These calculated values have been blurred a little, so none is exact

At the approximate r2SCAN level, Mn_i migration in diamond-cubic carbon (Fd-3m) (q = 0, unpaired electrons: 1) (remark: If the spin changes on the way, to 3 unpaired electrons, the barrier in r2SCAN could be as low as 1.38 eV; If the spin changes on the way, to 3 unpaired electrons, the barrier in HSE06 could be as low as 0.82 eV) shows a 3D migration barrier of 1.72 eV.